{"formula": "Li10Br8ClF", "sg": "P-1", "xc": "ML-r²SCAN+rVV10 shifted to the HSE06 gap", "birefringence Δn at 589 nm": 0.0046}
{"formula": "GeBrTe", "sg": "C2/m", "xc": "ML-r²SCAN+rVV10 shifted to the HSE06 gap", "birefringence Δn at 589 nm": 0.95}